# Approximate values from a learned model (not first-principles results)

| Compound | Method | Remark | Valence band offset E_v(AlAs0.625P0.375) − E_v(Al0.8125Ga0.1875As0.6875Sb0.3125) [eV] |
|---|---|---|---|
| interface of AlAs1−xPx (x = 0.375) with Al0.8125Ga0.1875As0.6875Sb0.3125, strained to GaAs (001) | ML-HSE06 + spin-orbit coupling | this method failed a lab check | -0.86 |